Calculated results with some random noise added

compound & symmetry & case & method & remark & result \\
\hline
diamond cubic Si & - & defect pair of aluminum at a substitutional site and sulfur at a substitutional site (Al_Si–S_Si) & approximate HSE06 & - & binding energy Eb for (Al_Si-S_Si) (q = 0) formed from Al_Si (q = -1) + S_Si (q = +1) (positive means attraction) 1.36 eV \\
4H-SiC & - & defect pair of an oxygen-for-carbon substitution and a titanium-for-silicon substitution (O_C–Ti_Si) & approximate HSE06 & - & E(2+/+) - E_VBM 1.69 eV \\
wurtzite AlN & P63mc & Ga on Al's site next to interstitial N & approximate HSE06 & - & E(−/3−) - E_VBM 5.19 eV \\
wurtzite ZnO & P63mc & defect pair of a lithium-for-zinc substitution and a missing oxygen atom (Li_Zn–v_O) & approximate HSE06 & a level of Li_Zn(0) may be missing; Li_Zn probably holds its hole too weakly here & binding energy Eb for neutral defects (positive means attraction) 2.48 eV \\
2H-WS2 & - & defect pair of an interstitial hydrogen atom and an interstitial hydrogen atom (H_i–H_i) & approximate HSE06 & - & binding energy Eb for EF at midgap (positive means attraction) 2.33 eV \\
monoclinic HfO2 & P21/c & defect pair of a magnesium-for-hafnium substitution and a sulfur-for-oxygen substitution (Mg_Hf–S_O) & approximate HSE06 & - & binding energy Eb for EF at midgap (positive means attraction) 0.87 eV \\
α-quartz SiO2 & P3221 & defect pair of a germanium-for-silicon substitution and a sulfur-for-oxygen substitution (Ge_Si–S_O) & approximate HSE06 & - & binding energy Eb for (Ge_Si-S_O) (q = +1) formed from Ge_Si (q = 0) + S_O (q = +1) (positive means attraction) 0.11 eV \\
β-Si3N4 & - & defect pair of a boron-for-silicon substitution and a phosphorus-for-silicon substitution (B_Si–P_Si) & approximate HSE06 & - & E(+/0) - E_VBM 0.08 eV \\
cubic C & Fd-3m & defect pair of magnesium at a substitutional site and phosphorus at a substitutional site (Mg_C–P_C) & approximate HSE06 & - & E(0/−) - E_VBM 2.58 eV \\
hexagonal BN & P63/mmc & migration of the gold interstitial, hexagonal, q = +1 & approximate r2SCAN & - & barrier to migration along the (0 0 1) plane 0.21 eV \\
α-Al2O3 & - & defect pair of an interstitial hydrogen atom and interstitial oxygen (H_i–O_i) & approximate HSE06 & - & E(2+/+) - E_VBM 1.12 eV \\
m-ZrO2 & - & defect pair of a hafnium-for-zirconium substitution and an yttrium-for-zirconium substitution (Hf_Zr–Y_Zr) & approximate HSE06 & the host may rearrange around Y_Zr(+1) & binding energy Eb for (Hf_Zr-Y_Zr) (q = +1) formed from Hf_Zr (q = 0) + Y_Zr (q = +1) (positive means attraction) -0.16 eV \\